Estimates for ideal, clean interfaces

Calculations on Ga2AsP(100) (P-4m2) [zincblende (110)] covered by ScAlN2(010) (Pmc21) [wurtzite (10-10)] with estimated r2SCAN+rVV10 yield a work of separation (WoS) of 1.31 J m⁻².

Calculations on AlAsO4(0001) (P3121) covered by Ga2O3(0001) (R-3c) with estimated r2SCAN+rVV10 yield a work of separation (WoS) of 1.85 J m⁻².